A (112)-oriented surface of Bi3Ru2O10 (space group P4_2/mnm) was studied in ML-DFT-r2SCAN, where its work function φ equals 5.75 eV.
Within ML-DFT-r2SCAN, Pd2Os3Cu3Nb6Ba3 (space group P4/nmm) is found to have a bulk modulus K of 68 GPa.
MoIr on CdS(10-10) was studied in ML-r2SCAN with HSE06 band edges (remark: this method failed a lab check), where its φBn equals 0.15 eV.
CoAsS(010) (Pca2_1) deposited on CuAlO2(10-10) (P6_3/mmc) was studied in ML-r2SCAN+rVV10 with HSE06 band edges, where its valence-band edge of the film above that of the substrate equals 0.18 eV.